Properties predicted by machine learning for real and hypothetical materials:

We ran ML-r2SCAN+rVV10 on amorphous As33Si11W17S39 (remark: a learned potential made the glass) and found that its formation energy is -0.34 eV/atom. We ran ML-r2SCAN on amorphous Ge2AsTe2 (remark: a learned potential made the glass) and found that its static dielectric constant is 25.4. We ran ML-r2SCAN on In in Ag at 600 K and found that its free energy of segregation to grain boundaries is -0.12 eV. We ran ML-r2SCAN on a neutral Pt vacancy in WFe4Pt3 [P63/mmc] (Pt-rich) and found that its formation energy is 2.16 eV. We ran ML-r2SCAN on triclinic Ba3SrZn3In9Pt3 [P1, #1] and found that its predicted band gap is 0.00 eV. When Ni2Si (100) covered by Na (110) is calculated with ML-r2SCAN+rVV10 (remark: this method failed a lab check), the work of separation is 1.50 J/m². When ZnO (11−20) covered by Bi (0001) is calculated with ML-r2SCAN+rVV10 with HSE06 band edges, the electron barrier is 0.29 eV. When amorphous SiAlCaON (19.7 at.% Si, 16.7 at.% Al, 1.5 at.% Ca, 54.7 at.% O and 7.5 at.% N) is calculated with ML-r2SCAN+rVV10 (remark: a learned potential made the glass), the density is 2.71 g/cm³.